Surrogate-model predictions

PdTe (10-10) deposited on Ta3B2 (111) was studied in estimated r2SCAN+rVV10, where its work of separation equals 2.73 J/m2.

P4/mcc TaTe4(110) on Pm-3m SrTiO3(110) was studied in estimated r2SCAN+rVV10 (remark: this method failed a lab check: work of separation), where its work of separation equals 0.32 J/m2.